According to ML-DFT (r2SCAN), LaIr/HfSiO4 (remark: a learned potential made the glass) has an unrelaxed work of separation of 1.91 J m-2. At the ML-DFT (r2SCAN) level, amorphous S46Al28Ti26 oxide (remark: a learned potential made the glass) shows an energy of formation (E_form) of -2.63 eV atom⁻¹. At the ML-r2SCAN+rVV10 with HSE06 band edges level, a H interstitial defect in Se [P3121] (remark: further charges may be stable) shows a (+1/0) charge transition level above the VBM of 0.66 eV. According to ML-r2SCAN with HSE06 band edges, Rh on the Mg site in MgSr2BaSi2O8 [P-3m1] (remark: further charges may be stable) has a (0/−1) charge transition level above the VBM of 5.02 eV.